Surrogate-model predictions

{"formula": "3C-SiC", "case": "Sr(Si) diffusing via V(Si) in the -2 charge state", "xc": "ML-r2SCAN", "migration barrier [eV]": 4.23}